Machine-learning estimates, not calculations

Q: What does ML-r2SCAN+rVV10 give for NdGa2(0001) (P6/mmm) grown on Co2Si(100) (Pnma)?
A: The work of separation is 4.01 J/m².

Q: What does ML-r2SCAN+rVV10 give for AgInO2(11-20) (R-3m) grown on ZnV2O6(201) (C2/m)?
A: The work of separation is 0.96 J/m².

Q: What does ML-r2SCAN+rVV10 give for Hf3Si2(100) (P4/mbm) grown on Ta2Si(101) (I4/mcm)?
A: The work of separation is 3.76 J/m².

Task: estimate the ML-r2SCAN+rVV10 result for ZrGe2(001) (Cmcm) grown on MgPd(110) (Pm-3m).
Answer: work of separation 2.13 J/m²